Estimates, from a fitted model

# ML-estimated specific resistance [μΩ cm]; ML-estimated thermal conductivity [W/(m K)]
intermetallic PtNbSn (space group Pnma) 170 4.91
Er₇Mn₂Te₂ (erbium manganese telluride) 217 1.17
Fe₃B₄ (iron boride) 62 26.4
VN₀.₉₈Li₀.₀₂ 83 25.4
Ba2P (space group R-3m) 156 3.33
intermetallic SrBi₂ 73 11.0
N₂PbY₂ 76 12.8
Sm₂B₅Os₃ 108 13.8
Zr₃GeC₂ 36.1 27.0
Ta₇Mn₃B₈ (tantalum manganese boride) (space group P6/mmm) 50.0 25.6
intermetallic In₀.₇Pb₀.₃ 44.5 17.2
intermetallic AlGa₃Ni 24.0 33.1
CeWB₄ (cerium tungsten boride) 83 13.3